At the ML-HSE06 hybrid DFT level, a Co-on-Cd substitution in Cd₅TeS₄ (I4̄m2) (remark: further charges may be stable) shows a (−/0) CTL above the VBM of 1.65 eV.